Machine-learned estimates follow: all values approximate what the named method would give, and none is a calculation or measurement. Some random noise has been added.

In the estimated DFT-HSE06 description of a defect pair of vanadium replacing In and As replacing In in ZB indium phosphide, the binding energy (positive if they attract) (between neutral defects) is 1.0 eV.
With exchange and correlation described by estimated DFT-HSE06, the binding energy (positive if they attract) (between neutral defects) for lithium at an interstitial site complexed with a magnesium substitutional on aluminum in alpha-Al2O3 is 6.7 eV.
Estimated binding energy (energy cost of separating the pair) for neutral pair from neutral constituents for Li on B's site next to interstitial Al in BN (F-43m) (estimated DFT-HSE06): 9.1 eV.
The estimated DFT-HSE06 functional places the binding energy (positive if they attract) (between neutral defects) for a pair made of a Pt atom occupying a Ca lattice site and an As atom occupying a Ca lattice site in fluorite calcium fluoride at 1.0 eV.
In the case of Br incorporated on the Te sublattice adjacent to a Ni interstitial defect (Br_Te–Ni_i) in cadmium telluride, the binding energy (positive if they attract) (between neutral defects) from estimated DFT-HSE06 is 0.58 eV.
Estimated DFT-HSE06 puts the binding energy of the complex (energy released on pairing) for neutral pair from neutral constituents for the Sb$_\text{O}$-Ru$_\text{Sn}$ associate in tetragonal stannous oxide at 2.08 eV.
In the estimated DFT-HSE06 description of sulfur at the arsenic position complexed with oxygen at the arsenic position in aluminium arsenide, the E_b (energy cost of separating the pair) for neutral defects is 0.3 eV.
With the estimated DFT-HSE06 functional, the binding energy (neutral defects, isolated defects minus complex) for Cl at the S position complexed with O at the S position in molybdenite (MoS2) (P6_3/mmc) works out to 0.16 eV.
With exchange and correlation described by estimated DFT-HSE06, the binding energy (positive if they attract) (between neutral defects) for the selenium-chlorine pair (Se_P–Cl_i) in gallium monophosphide is 1.4 eV.
For reference, the estimated DFT-HSE06 E_bind (neutral defects, positive = bound) for a pair made of boron at an interstitial site and boron at an interstitial site in wurtzite ZnO is 0.4 eV.
According to estimated DFT-HSE06, the binding energy of the complex (isolated defects minus complex) for neutral defects for As on O's site next to interstitial N in HfO2 (Pca21) equals 3.61 eV.
Note that the estimated DFT-HSE06 association energy for neutral pair from neutral constituents (energy cost of separating the pair) for a vacancy on the Zr sublattice complexed with C at the Zr position in zircon-type ZrSiO4 is 2.3 eV.
Using estimated DFT-HSE06, we find that the complex binding energy (energy cost of separating the pair) for neutral pair from neutral constituents for the Mo_W–Se_S center in tungstenite (WS2) (P6_3/mmc) is about 0.1 eV.
If estimated DFT-HSE06 is used for a vacancy of Te next to Cu on Cd's site in zinc-blende CdTe (F-43m), the resulting binding energy (positive if they attract) (between neutral defects) is 1.64 eV.
For the Mo–Se complex (Mo$_\text{Hf}$–Se$_\text{O}$) in hafnium oxide (#29), the E$_b$ (energy released on pairing) for neutral defects expected from estimated DFT-HSE06 is 1.41 eV.
